Estimated by a model fitted to DFT

## Ga(010) deposited on anti-CdI2-type Ta2C(01−11)
estimated r2SCAN+rVV10 results
remark: this method has passed no lab check, and failed one on pairs that react
reversible work per unit area to separate the interface into two free surfaces: 2.7 J/m2

## Fm-3m Co2MnSi(110) on I-4 Zr3Te(110)
estimated r2SCAN+rVV10 results
work per unit area to separate the interface into two free surfaces: 3.85 J/m2

## Im-3m Ir3Ge7(110) on Pnma Cr3C2(101)
estimated r2SCAN+rVV10 results
work per unit area to separate the interface into two free surfaces: 3.2 J/m2

## RbH(100) [Fm-3m]/ZnRh2O4(100) [Fd-3m] stack
estimated r2SCAN+rVV10 results
work per unit area to separate the interface into two free surfaces: 1.85 J/m2

## HfB12(111) [Fm-3m]/Mg4Ta2O9(0001) [P-3c1] stack
estimated r2SCAN+rVV10 results
remark: this method failed a lab check: work of separation
work per unit area to separate the interface into two free surfaces: 0.94 J/m2

## Sc5Si3(10-10) [P63/mcm]/Co2MnGe(110) [Fm-3m] stack
estimated r2SCAN+rVV10 results
work per unit area to separate the interface into two free surfaces: 3.58 J/m2

## W(111) [Pm-3n]/TlBiS2(0001) [R-3m] stack
estimated r2SCAN+rVV10 results
remark: this method failed a lab check: work of separation
work per unit area to separate the interface into two free surfaces: 1.25 J/m2

## Hf(0001) [P63/mmc]/Ca3Ti2O7(100) [Cmc21] stack
estimated r2SCAN+rVV10 results
remark: this method failed a lab check: work of separation
work per unit area to separate the interface into two free surfaces: 1.97 J/m2

## CaPtO3(010) [Cmcm]/AlGaN2(010) [Pmc21] [wurtzite (10-10)] stack
estimated r2SCAN+rVV10 results
work per unit area to separate the interface into two free surfaces: 1.21 J/m2

## RuO2(101) [P42/mnm]/ZnCN2(100) [I-42d] stack
estimated r2SCAN+rVV10 results
remark: this method failed a lab check: work of separation
work per unit area to separate the interface into two free surfaces: 0.87 J/m2

## Ni(001) deposited on TiSi2(001) (C49 type)
estimated r2SCAN+rVV10 results
remark: this method has passed no lab check, and failed one on pairs that react
reversible work per unit area to separate the interface into two free surfaces: 4.49 J/m2

## SrMg(110) [Pm-3m]/TaN(10-10) [P-6m2] stack
estimated r2SCAN+rVV10 results
work per unit area to separate the interface into two free surfaces: 1.95 J/m2

## Fd-3m LiGa(111) on I4/mmm Gd2BiO2(103)
estimated r2SCAN+rVV10 results
work per unit area to separate the interface into two free surfaces: 0.89 J/m2

## P63/mmc Ru2B3(10-11) on P6/mmm AlB2(0001)
estimated r2SCAN+rVV10 results
work per unit area to separate the interface into two free surfaces: 4.03 J/m2

## P2O5(100) [Pnma]/Lu2Ti2O7(110) [Fd-3m] stack
estimated r2SCAN+rVV10 results
work per unit area to separate the interface into two free surfaces: 0.38 J/m2

## TbZn(110) [Pm-3m]/Nb3Al2C(110) [P4132] stack
estimated r2SCAN+rVV10 results
work per unit area to separate the interface into two free surfaces: 3.07 J/m2

## P63/mmc PtSb(10-10) on Fm-3m Ni(100)
estimated r2SCAN+rVV10 results
work per unit area to separate the interface into two free surfaces: 2.47 J/m2

## In(110) [I4/mmm]/AgGaTe2(101) [I-42d] stack
estimated r2SCAN+rVV10 results
remark: this method failed a lab check: work of separation
work per unit area to separate the interface into two free surfaces: 0.72 J/m2

## SrRuO3(010) [Pnma]/ZnAl2Se4(100) [I-4] stack
estimated r2SCAN+rVV10 results
remark: this method failed a lab check: work of separation
work per unit area to separate the interface into two free surfaces: 0.66 J/m2

## MoP(0001) [P-6m2]/KAgO(101) [I4/mmm] stack
estimated r2SCAN+rVV10 results
remark: this method failed a lab check: work of separation
work per unit area to separate the interface into two free surfaces: 0.98 J/m2

## CuAu(101) on MoC(10−10) (tungsten carbide structure)
estimated r2SCAN+rVV10 results
remark: this method has passed no lab check, and failed one on pairs that react
reversible work per unit area to separate the interface into two free surfaces: 2.95 J/m2

## Y2C3(110) [I-43d]/MgAg(110) [Pm-3m] stack
estimated r2SCAN+rVV10 results
work per unit area to separate the interface into two free surfaces: 1.62 J/m2

## TiIr3(100) [Pm-3m]/AlInAs2(001) [P-4m2] [zincblende (100)] stack
estimated r2SCAN+rVV10 results
remark: this method failed a lab check: work of separation
work per unit area to separate the interface into two free surfaces: 2.61 J/m2

## Ge(110) [Fd-3m]/MgSe(100) [Fm-3m] stack
estimated r2SCAN+rVV10 results
work per unit area to separate the interface into two free surfaces: 0.58 J/m2